# Output of a DFT surrogate for possibly hypothetical materials

Compound; Space group; Method; Plasma frequency [eV]
orthorhombic Hf6Mn2Cr2Si3B5; Pnnm, No. 58; ML-r²SCAN; 1.81
tetragonal Ba5Cd2Bi5F; I4, No. 79; ML-r²SCAN+rVV10; 1.29